Estimated by a model fitted to DFT

Q: What does surrogate r²SCAN+rVV10 give for the Sn-terminated zirconium tin carbide (0001) (211 MAX type)/iridium(001) interface (remark: this method has passed no lab check, and failed one on pairs that react)?
A: The separation work is 4.34 J m⁻².

Q: What does surrogate r²SCAN+rVV10 give for hexagonal hafnium(101̄0) with a cubic HfRu(111) overlayer?
A: The ideal work of separation (W_sep) is 5.13 J m⁻².

Task: estimate the surrogate r²SCAN+rVV10 result for rhombohedral sodium yttrium sulfide (0001) with a rhombohedral RbLuO₂(0001) overlayer.
Answer: ideal work of separation (W_sep) 1.11 J m⁻²

Q: What does surrogate r²SCAN+rVV10 give for tetragonal Ga₂AsP(112) [zincblende (110)] with a cubic Co₂MnSi(110) overlayer (remark: this method failed a lab check: work of separation)?
A: The ideal work of separation (W_sep) is 2.24 J m⁻².

Q: What does surrogate r²SCAN+rVV10 give for the platinum silicide (210) (MnP type)/indium(101) interface (remark: this method has passed no lab check, and failed one on pairs that react)?
A: The separation work is 1.6 J m⁻².

Task: estimate the surrogate r²SCAN+rVV10 result for Cd(0001) on RuB2(110) (ruthenium diboride structure) (remark: this method has passed no lab check, and failed one on pairs that react).
Answer: separation work 1.89 J m⁻²

Task: estimate the surrogate r²SCAN+rVV10 result for tetragonal yttrium disilicide (103) with an orthorhombic Fe₃Al₂Si₄(001) overlayer.
Answer: ideal work of separation (W_sep) 2.76 J m⁻²

Task: estimate the surrogate r²SCAN+rVV10 result for the tantalum nitride (101̄1) (ε-TaN structure)/strontium(001) interface (remark: this method has passed no lab check, and failed one on pairs that react).
Answer: separation work 1.93 J m⁻²

Q: What does surrogate r²SCAN+rVV10 give for I-4 Ti3Ge(110) on P63/mcm Nb5N6(10-12)?
A: The ideal work of separation (W_sep) is 4.05 J m⁻².

Task: estimate the surrogate r²SCAN+rVV10 result for zircon-type hafnium silicate (110) with a hexagonal BaAg₅(101̄0) overlayer (remark: this method failed a lab check: work of separation).
Answer: ideal work of separation (W_sep) 0.78 J m⁻²

Task: estimate the surrogate r²SCAN+rVV10 result for A15 Nb₃Te(100) with a cubic scandium dodecaboride (100) overlayer.
Answer: ideal work of separation (W_sep) 4.74 J m⁻²

Task: estimate the surrogate r²SCAN+rVV10 result for Pmmn Cu3Al(021) on R3m InSe(0001) (remark: this method failed a lab check: work of separation).
Answer: ideal work of separation (W_sep) 0.5 J m⁻²

Task: estimate the surrogate r²SCAN+rVV10 result for trigonal zirconium ditelluride (0001) with an α-Pa(101) overlayer.
Answer: ideal work of separation (W_sep) 1.61 J m⁻²

Q: What does surrogate r²SCAN+rVV10 give for orthorhombic Cu₃Sn(100) with an orthorhombic Nb₅B₆(010) overlayer?
A: The ideal work of separation (W_sep) is 3.44 J m⁻².

Q: What does surrogate r²SCAN+rVV10 give for orthorhombic Ir₂Si(001) with a tetragonal Ti₃Ge(101) overlayer?
A: The ideal work of separation (W_sep) is 4.67 J m⁻².

Task: estimate the surrogate r²SCAN+rVV10 result for monoclinic zirconium tritelluride (001) with a cubic BaMoO₃(100) overlayer.
Answer: ideal work of separation (W_sep) 1.16 J m⁻²

Task: estimate the surrogate r²SCAN+rVV10 result for the Mo-terminated molybdenum diboride (0001) (rhombohedral molybdenum diboride type)/silver(001) interface (remark: this method has passed no lab check, and failed one on pairs that react).
Answer: separation work 2.94 J m⁻²

Task: estimate the surrogate r²SCAN+rVV10 result for the gallium oxide (010) (β-gallia structure)/molybdenum(110) interface (remark: this method failed a lab check: a work of adhesion's change between two substrates).
Answer: separation work 2.96 J m⁻²

Task: estimate the surrogate r²SCAN+rVV10 result for tetragonal dicobalt boride (110) with a D0a TaNi₃(001) overlayer.
Answer: ideal work of separation (W_sep) 4.58 J m⁻²

Task: estimate the surrogate r²SCAN+rVV10 result for the bismuth oxide (010) (bismite type)/titanium nitride (001) interface (remark: this method failed a lab check: a work of adhesion's change between two substrates).
Answer: separation work 0.85 J m⁻²

Task: estimate the surrogate r²SCAN+rVV10 result for rhombohedral LaCuO₃(101̄4) with a rhombohedral Bi₄Se₃(0001) overlayer.
Answer: ideal work of separation (W_sep) 0.92 J m⁻²

Q: What does surrogate r²SCAN+rVV10 give for I4/m Nb5Te4(110) on R-3m CuFeO2(01-12) (remark: this method failed a lab check: work of separation)?
A: The ideal work of separation (W_sep) is 0.77 J m⁻².

Task: estimate the surrogate r²SCAN+rVV10 result for rhombohedral lanthanum aluminate (011̄2) with a tetragonal Hf₃Te₂(001) overlayer (remark: this method failed a lab check: work of separation).
Answer: ideal work of separation (W_sep) 0.37 J m⁻²

Task: estimate the surrogate r²SCAN+rVV10 result for α-Ti₃SiC₂(101̄2) with a cubic hafnium nitride (100) overlayer.
Answer: ideal work of separation (W_sep) 3.12 J m⁻²

Q: What does surrogate r²SCAN+rVV10 give for zinc-blende beryllium telluride (111)A with a titanium disilicide (001) [Fddd] overlayer (remark: this method failed a lab check: work of separation)?
A: The ideal work of separation (W_sep) is 1.41 J m⁻².

Task: estimate the surrogate r²SCAN+rVV10 result for Im-3m Cr(100) on P4/mmm MnPt(001).
Answer: ideal work of separation (W_sep) 3.72 J m⁻²

Q: What does surrogate r²SCAN+rVV10 give for Fm-3m Al(111) on Cmc21 Zn2PN3(100) (remark: this method failed a lab check: work of separation)?
A: The ideal work of separation (W_sep) is 1.69 J m⁻².

Task: estimate the surrogate r²SCAN+rVV10 result for cubic rubidium oxide (111) with a trigonal magnesium chloride (0001) overlayer.
Answer: ideal work of separation (W_sep) 0.23 J m⁻²

Q: What does surrogate r²SCAN+rVV10 give for monoclinic arsenic telluride (201) with an orthorhombic Pd₃S(111) overlayer (remark: this method failed a lab check: work of separation)?
A: The ideal work of separation (W_sep) is 1.72 J m⁻².

Q: What does surrogate r²SCAN+rVV10 give for tetragonal Hf₃Si₂(100) with a fcc aluminum(110) overlayer?
A: The ideal work of separation (W_sep) is 3.27 J m⁻².

Q: What does surrogate r²SCAN+rVV10 give for body-centered tetragonal indium(110) with a rhombohedral nickel carbide (011̄2) overlayer?
A: The ideal work of separation (W_sep) is 2.98 J m⁻².

Q: What does surrogate r²SCAN+rVV10 give for monoclinic indium tantalate (010) with a perovskite yttrium chromite (110) overlayer?
A: The ideal work of separation (W_sep) is 1.74 J m⁻².